Surrogate-model predictions

formula & symmetry & system & theory & migration energy [eV] \\
\hline
SiC & P63mc & migration of interstitial iron, 4H, charge +1 & surrogate r2SCAN & 2.35 \\